| formula | symmetry | case | theory | ionization potential [eV] |
|---|---|---|---|---|
| MgCuSi2O8 | P21 | (102) surface, from the bulk band edges | ML-r2SCAN+U | 7.69 |
| monoclinic ordered SrSe0.25S0.75 | C2/m | (201) face, from the bulk band edges | ML-r2SCAN+rVV10 | 4.88 |